* PdMgF6 in R-3: ML-r²SCAN+U estimated band gap 2.65 eV
* Ca2Zn18Ga3W12 in P21, (10-1) surface: ML-r²SCAN+rVV10 surface energy per unit area 1.85 J m-2
* ZrRbP in I4/mmm: ML-r²SCAN+rVV10 plasma frequency 2.55 eV
* Pb0.5Ba0.5HfO3–PbSnO3 heterointerface on La0.5Bi0.5ScO3(001): an ML model of a dielectric-dependent hybrid with spin–orbit coupling (remark: this method failed a lab check) valence band discontinuity ΔEv (positive if higher in Ba0.5Pb0.5HfO3) 0.02 eV
* Sn4AuPt2 in R-3m: ML-r²SCAN formation energy per atom -0.39 eV per atom
* tungsten disulphide (WS2) in P63/mmc, substitutional Re impurity at the W site: an ML model of the study of a defect (r²SCAN+rVV10, against HSE06's band edges) (remark: further charges may be stable) formation energy of the defect with the Fermi level at mid-gap, under growth conditions that favour it 0.81 eV
* Ag4Al3Ge in P4/mmm: ML-r²SCAN compression modulus 94 GPa
* lanthanum indium oxide (LaInO3) in R-3c, substitutional Cr impurity at the In site: ML-r²SCAN with HSE06 band edges (remark: further charges may be stable) (0/+) thermodynamic transition level above the valence band edge 1.74 eV
* GaGeAs in P3m1: ML-r²SCAN+rVV10 compression modulus 72 GPa
* (2 0 -1)-oriented Cd2Br3F surface in C2/m, from the bulk band edges: ML-r²SCAN ionisation energy 7.53 eV
* (3 0 -1)-oriented SnBa5S6 surface in C2/m, from the bulk band edges: ML-HSE06 ionisation energy 4.35 eV
* CaN2Cl2 in C2/m: ML-r²SCAN+rVV10 isotropic average of the lattice thermal conductivity tensor at 300 K without isotopic disorder (phonon Boltzmann equation, r2SCAN meta-GGA) 2.40 W/(m·K)